Predictions of a model fitted to DFT for real and hypothetical materials (not simulated directly).

W₅Cr₂Mg₆N₁₄ [P2₁/m] was studied in ML-r2SCAN, where its first-moment Debye temperature equals 819 K.
Eu2MgZn [P4/mmm] was studied in ML-r2SCAN+rVV10, where its E_coh equals 2.3 eV per atom.